SrMg2Sn2O7 (space group I4/mmm), at 300 K; ML-r²SCAN; C_V per unit volume: 2.70 MJ/(m³ K)
Co2Ca3H12 (space group P-3m1, #164); ML-r2SCAN+SOC; valence-band spin-splitting strength α_v: 0.0000 eV Å
amorphous Fe72Si11P11Ta6; ML-r²SCAN (remark: a learned potential made the glass); average coordination number: 12.3
Cu2Mn3SnAs6O24 (space group P1, #1); ML-r2SCAN+U shifted to the HSE06 gap; optical absorption edge at 10 μm⁻¹ (direct transitions only): 3.05 eV